Estimated by a model fitted to DFT

Formula	Method	Remark	Result
I-4 Ni3P(110) on Im-3m Na(110)	surrogate r2SCAN+rVV10	-	work of separation per unit area 1.4 J/m²
MnPd(110)/HfMo₂(111) interface	surrogate r2SCAN+rVV10	-	work of separation per unit area 4 J/m²
CoSi(111)/PtS₂(0001) interface	surrogate r2SCAN+rVV10	this method failed a lab check: work of separation	work of separation per unit area 2.4 J/m²
NbC(100)/KSnAs(10-10) interface	surrogate r2SCAN+rVV10	this method failed a lab check: work of separation	work of separation per unit area 0.8 J/m²
F-43m AgI(110) on P63mc CdS(11-20)	surrogate r2SCAN+rVV10	-	work of separation per unit area 0.3 J/m²
Mo₅Si₃(100)/BaNbO₃(110) interface	surrogate r2SCAN+rVV10	-	work of separation per unit area 1.9 J/m²
MoC(11-20)/Cu₃Al(021) interface	surrogate r2SCAN+rVV10	-	work of separation per unit area 3.2 J/m²
TaNi₂(112)/Na₂PtO₂(001) interface	surrogate r2SCAN+rVV10	this method failed a lab check: work of separation	work of separation per unit area 2.3 J/m²
Pm-3m LaCd(100) on R-3m RbTmS2(10-11)	surrogate r2SCAN+rVV10	this method failed a lab check: work of separation	work of separation per unit area 1.3 J/m²
Al3Sc(111) on ZrSi2(001) (C49 structure)	surrogate r2SCAN+rVV10	this method has passed no lab check, and failed one on pairs that react	interface separation energy 2.3 J/m²
ZnSnAs₂(110)/InAs(110) interface	surrogate r2SCAN+rVV10	-	work of separation per unit area 1.4 J/m²
AuSn(0001)/Sm(0001) interface	surrogate r2SCAN+rVV10	-	work of separation per unit area 3.1 J/m²
BaAg₅(0001)/Cu₂O(111) interface	surrogate r2SCAN+rVV10	this method failed a lab check: work of separation	work of separation per unit area 2 J/m²
Ir₂P(100)/tetragonal YSi₂(103) interface	surrogate r2SCAN+rVV10	-	work of separation per unit area 5.5 J/m²
PaAs(100)/Ti₂O(01-11) interface	surrogate r2SCAN+rVV10	-	work of separation per unit area 2.3 J/m²
Hf₃AlN(001)/TiRe(110) interface	surrogate r2SCAN+rVV10	-	work of separation per unit area 4.1 J/m²